Surrogate-model predictions

Task: estimate the ML-estimated r2SCAN+rVV10 result for Ni$_{3}$Si(100) deposited on TaGe$_{2}$(10$\bar{1}$0).
Answer: work of separation 4.1 J/m²